# Neural-network predictions for possibly hypothetical materials (not calculations)

[ML-r2SCAN+rVV10] Sb10H16Br6Fe2P2 [Pm, No. 6]: gap to the next-higher conduction band = 0.13 eV
[ML-r2SCAN] HoTaMnVO8 [Cm]: gap to the next-higher conduction band = 0.80 eV
[ML-r2SCAN+rVV10] MgZn3TeS3 [P3m1, No. 156]: gap to the next-higher conduction band = 0.81 eV
[ML-r2SCAN] AgSnAsS3 [P21/c, No. 14]: gap to the next-higher conduction band = 0.07 eV
[ML-r2SCAN] strontium metaborate [P-1, No. 2]: gap to the next-higher conduction band = 0.71 eV
[ML-r2SCAN+rVV10] As12H10ClF3O3 [P-1, No. 2]: gap to the next-higher conduction band = 0.07 eV
[ML-r2SCAN+rVV10] Ca4BiSbS [I4mm]: gap to the next-higher conduction band = 0.18 eV
[ML-r2SCAN] Ba4CuF10 [I4/mmm, No. 139]: gap to the next-higher conduction band = 3.86 eV
[ML-r2SCAN+rVV10] GeTeSe [I41/acd, No. 142]: gap to the next-higher conduction band = 0.02 eV
[ML-r2SCAN] LaBiO2(CN2) [P3m1, No. 156]: gap to the next-higher conduction band = 1.15 eV
[ML-r2SCAN] Li2FrNbS4 [Pmn21, No. 31]: gap to the next-higher conduction band = 0.00 eV
[ML-r2SCAN+rVV10] Sr2SCl2 [R-3m, No. 166]: gap to the next-higher conduction band = 1.61 eV
[ML-r2SCAN+rVV10] RbK4H5 [C2/m, No. 12]: gap to the next-higher conduction band = 0.61 eV
[ML-r2SCAN] Na2As2S6 [P21/m]: gap to the next-higher conduction band = 0.22 eV
[ML-r2SCAN+rVV10] La2AgInTe5 [Cmc21, No. 36]: gap to the next-higher conduction band = 0.13 eV
[ML-r2SCAN+rVV10] K4CuAgBi2 [C2/m]: gap to the next-higher conduction band = 0.39 eV